P-4m2 Si3Ge(112) [diamond structure (110)] on F-43m GaN(110) by ML-r2SCAN+rVV10 with HSE06 band edges => valence offset (film less substrate) 2.14 eV
trigonal SrZn2P2(0001)/cubic potassium bromide (110) heterostructure by ML-r2SCAN+rVV10 with HSE06 band edges => valence offset (film less substrate) 2.77 eV
P42/nmc HfO2(001) on I4/mmm Ba2ZnN2(001), fit 2 by ML-r2SCAN+rVV10 with HSE06 band edges => valence offset (film less substrate) -5.41 eV
orthorhombic barium zinc fluoride (110)/tetragonal copper zinc germanium selenide (001) heterostructure by ML-r2SCAN+rVV10 with HSE06 band edges => valence offset (film less substrate) -3.89 eV
P21/m V2O5(001) on Fdd2 Ba3P4(010) by ML-r2SCAN+rVV10 with HSE06 band edges => valence offset (film less substrate) -2.20 eV
orthorhombic magnesium dititanate (001)/trigonal InSiTe3(0001) heterostructure by ML-r2SCAN+rVV10 with HSE06 band edges => valence offset (film less substrate) -1.33 eV
Fd-3m Si(111) on Imm2 SrSi6N8(010) by ML-r2SCAN+rVV10 with HSE06 band edges => valence offset (film less substrate) 1.80 eV
tetragonal barium trisulfide (001)/silica(001) [P41212] heterostructure by ML-r2SCAN+rVV10 with HSE06 band edges => valence offset (film less substrate) 3.46 eV
cubic beryllium selenide (110)/Sr2BAsO6(01-12) [R-3] heterostructure by ML-r2SCAN+rVV10 with HSE06 band edges => valence offset (film less substrate) 2.71 eV
monoclinic lanthanum vanadate (010)/tetragonal thorium oxytelluride (001) heterostructure by ML-r2SCAN+rVV10 with HSE06 band edges => valence offset (film less substrate) -3.06 eV
orthorhombic potassium triselenide (100)/cubic cadmium selenide (110) heterostructure by ML-r2SCAN+rVV10 with HSE06 band edges => valence offset (film less substrate) 0.11 eV
cubic aluminum phosphide (110)/hexagonal gadolinium indate (11-20) heterostructure by ML-r2SCAN+rVV10 with HSE06 band edges (remark: 4f levels left out) => valence offset (film less substrate) 2.08 eV
R3m MoS2(0001) on P4/nmm LaOF(100) by ML-r2SCAN+rVV10 with HSE06 band edges => valence offset (film less substrate) 0.40 eV
orthorhombic lanthanum borate (101)/hexagonal magnesium telluride (11-20) heterostructure by ML-r2SCAN+rVV10 with HSE06 band edges => valence offset (film less substrate) -2.46 eV
Pm-3m ScF3(100) on P21/c SrBiO3(011) by ML-r2SCAN+rVV10 with HSE06 band edges => valence offset (film less substrate) -4.87 eV
hexagonal cadmium sulfide (11-20)/orthorhombic osmium diantimonide (110) heterostructure by ML-r2SCAN+rVV10 with HSE06 band edges => valence offset (film less substrate) -0.99 eV